Estimates, from a fitted model

# ML-estimated band gap [eV]; ML-estimated energy of formation [eV atom⁻¹]; ML-estimated Debye temperature [K]; ML-estimated linear thermal expansivity [10⁻⁶ K⁻¹]; ML-estimated melting point T_m [K]
SnMo2S6 is 1.29 -0.71 268 9.1 1260
Ba3Pr2(PS4)4 is 3.37 -1.41 243 14.0 1288
C5.85S0.15H6 is 3.36 0.06 287 32.1 388
K4Ba2Ge3TeSe8 is 2.15 -1.23 179 22.8 1079
PbZr0.8Ti0.2O3 is 3.70 -2.66 335 6.2 1539
Ce8Sc2S15 is 1.22 -2.39 297 13.1 2003
CaSi0.25Ti0.75O3 is 3.49 -3.42 642 11.8 1898
Cs2Sn3I14 is 1.77 -0.69 94.6 32.9 540
AlV(MoO4)2 is 1.30 -2.40 515 7.3 1532
Na3BiB2O6 is 3.39 -2.14 353 19.7 1180
PdSe2I2O4 is 1.74 -0.58 157 23.1 634
Cs12YbIr3IO16 is 1.41 -1.62 170 22.9 1118
GaSnAsSe is 0.74 -0.42 219 10.2 1001
Zn0.89Mn0.11Te is 2.28 -0.57 210 8.5 1322
K0.1Na0.9PSe2 is 2.17 -0.61 189 27.6 719
Tl2Zn3Te4 is 1.39 -0.45 153 16.8 1049
Sb8O11Br2 is 2.86 -1.37 221 17.1 921
BAs3Pb2S9 is 2.13 -0.33 194 16.9 829
F is 6.13 -0.22 157 44.1 78.0
BaTa4CoSeO11 is 1.92 -2.80 364 7.4 1817
TbSc3Te6 is 0.36 -1.44 223 14.5 1655
LiCaF3 is 11.51 -3.82 548 25.4 1180
Na3WClS4 is 3.14 -1.23 204 27.8 893
orthorhombic InO [Cmcm, No. 63] is 1.82 -1.57 265 8.6 1585